Surrogate-model predictions

ML-predicted r²SCAN+rVV10 run on L12 TmIn3(100)/hexagonal WC(10-10) interface finished: ideal work of separation = 3.1 J m⁻²
ML-predicted r²SCAN+rVV10 run on Pm-3m SrMg(110) on I4/mcm W5Si3(110) finished: ideal work of separation = 2.3 J m⁻²
ML-predicted r²SCAN+rVV10 run on Ba(110) deposited on BaO-ended BaZrO3(001) (remark: this method failed a lab check: a work of adhesion's change between two substrates) finished: ideal work of separation = 0.66 J m⁻²
ML-predicted r²SCAN+rVV10 run on Ag(001) on RhSi(001) (FeSi structure) (remark: this method has passed no lab check, and failed one on pairs that react) finished: ideal work of separation = 2.12 J m⁻²
ML-predicted r²SCAN+rVV10 run on cubic TiIr3(110)/bixbyite Dy2O3(110) interface (remark: this method failed a lab check: work of separation) finished: ideal work of separation = 2.35 J m⁻²
ML-predicted r²SCAN+rVV10 run on I4/mmm Sr2ZnN2(001) on I-42d CuAlSe2(110) finished: ideal work of separation = 0.93 J m⁻²
ML-predicted r²SCAN+rVV10 run on orthorhombic NiSi(111)/hexagonal Pd2Ge(11-21) interface finished: ideal work of separation = 3.04 J m⁻²
ML-predicted r²SCAN+rVV10 run on Pnma PdSi(111) on Cmcm Fe3Al2Si4(001) finished: ideal work of separation = 3.81 J m⁻²
ML-predicted r²SCAN+rVV10 run on CrB-type TaB(010)/face-centered cubic Al(100) interface finished: ideal work of separation = 4.39 J m⁻²
ML-predicted r²SCAN+rVV10 run on trigonal PtSe2(0001)/cubic ScPtSb(100) interface (remark: this method failed a lab check: work of separation) finished: ideal work of separation = 0.83 J m⁻²
ML-predicted r²SCAN+rVV10 run on Pm-3m YPd3(100) on Pm-3m ScAl3(100) finished: ideal work of separation = 5.15 J m⁻²
ML-predicted r²SCAN+rVV10 run on Ba(110) deposited on TaN-ended Ta2N(−12−11) (remark: this method has passed no lab check, and failed one on pairs that react) finished: ideal work of separation = 1.69 J m⁻²
ML-predicted r²SCAN+rVV10 run on orthorhombic Sc2Se3(001)/cubic Si(110) interface finished: ideal work of separation = 1.39 J m⁻²
ML-predicted r²SCAN+rVV10 run on P63/mmc Ta2AlC(0001) on P63/m Ba4Ta2O9(0001) (remark: this method failed a lab check: work of separation) finished: ideal work of separation = 0.67 J m⁻²
ML-predicted r²SCAN+rVV10 run on Cmcm HfTe5(010) on P4/mbm YB4(100) finished: ideal work of separation = 1.3 J m⁻²
ML-predicted r²SCAN+rVV10 run on tetragonal CrO2(110)/hexagonal ZrB2(10-11) interface finished: ideal work of separation = 3.05 J m⁻²